Surrogate-model predictions

BaO2H2(001) (P21/c)/InSe(0001) (P63/mmc) stack by ML-r²SCAN+rVV10 -> interfacial work of separation 0.32 J m⁻²
Zr5Al3C(10-10) (P63/mcm)/Al(110) (Fm-3m) stack by ML-r²SCAN+rVV10 -> interfacial work of separation 2.75 J m⁻²